Properties predicted by machine learning for real and hypothetical materials.

compound & space group & case & method & remark & result \\
\hline
LiTaZn$_{3}$Co$_{3}$Ru$_{4}$ & F$\bar{4}$3m & vacancy-mediated Co self-diffusion, path: the easiest & ML-r2SCAN on a learned potential's paths & - & migration barrier E$_{m}$ 1.48 eV \\
monolayer ZrSe2 on Ir(100) & - & - & ML-r2SCAN+rVV10 with HSE06 band edges & this method failed a lab check & φ$_{Bn}$ 0.50 eV \\
Ru(0001) on OsO2(101) (rutile structure) & - & - & ML-r2SCAN+rVV10 & this method failed a lab check & work of separation 3.08 J m-2 \\
CuNiAg$_{7}$Pd$_{7}$S$_{32}$ & Aea2 & (131) surface plane, from the bulk band edges & ML-r2SCAN & - & ionisation energy 5.30 eV \\
MgSi$_{2}$B$_{28}$ & P1 & - & ML-HSE06 & - & formation energy -0.06 eV per atom \\
InTi$_{2}$P$_{3}$ & P4/nmm & (110) surface plane & ML-r2SCAN & - & work function Φ 4.39 eV \\
niobium pentoxide & P$\bar{1}$ & O interstitial & ML-r2SCAN+rVV10 with HSE06 band edges & further charges may be stable & (+1/0) level relative to the valence band maximum 1.77 eV \\
nickel(001) deposited on B-terminated rhombohedral MoB2-type molybdenum diboride (0001) & - & - & ML-r2SCAN+rVV10 & this method failed a lab check & work of separation 4.72 J m-2 \\
crystalline molybdenum monocarbide gate electrode on alumina & - & - & ML-r2SCAN & a learned potential made the glass; this method failed a lab check & effective work function 4.15 eV \\
NaCu$_{2}$TiO$_{3}$ & R3m & - & ML-r2SCAN & - & predicted VBM–CBM gap 0.00 eV \\
triclinic HZO(101) [baddeleyite (-101)]/HoHg(110) interface & - & - & ML-r2SCAN+rVV10 & this method failed a lab check & work of separation 2.22 J m-2 \\
Cs$_{3}$(B$_{12}$H$_{12}$)Br & R$\bar{3}$m & - & ML-r2SCAN & - & optical dielectric constant 2.85 \\
C$_{13}$H$_{14}$Nb$_{4}$O$_{4}$ & P$\bar{1}$ & - & ML-HSE06 & - & predicted VBM–CBM gap 2.52 eV \\
Ti$_{5}$WPd$_{4}$ & P4/mmm & - & ML-r2SCAN & - & predicted VBM–CBM gap 0.00 eV \\
YAgHg$_{2}$F$_{8}$ & I422 & - & ML-r2SCAN & - & predicted VBM–CBM gap 1.01 eV \\
BaNb10SiO19 & P63 & - & ML-HSE06 & - & predicted VBM–CBM gap 1.15 eV \\